Learned estimates of DFT results for real and hypothetical materials:

La(001)/Al-ended Ta2AlC(0001) (211 MAX structure)
functional: ML-r2SCAN+rVV10
remark: this method failed a lab check
interfacial cleavage energy: 2.45 J/m^2

Pt(001)/WO3(−101) (monoclinic tungsten trioxide structure)
functional: ML-r2SCAN+rVV10
remark: this method failed a lab check
interfacial cleavage energy: 0.58 J/m^2